Calculated results with some random noise added

Ge in Fd-3m, interstitial sulfur diffusion, diamond-cubic, charge 0 / approximate r2SCAN / migration barrier (in all three dimensions) 1.48 eV